Machine-learning estimates, not calculations

Within ML-estimated r2SCAN+rVV10, Pnnm NiSb2(010) on P2/c GdTaO4(010) (remark: this method failed a lab check: work of separation) is found to have an ideal work of separation of 0.3 J/m².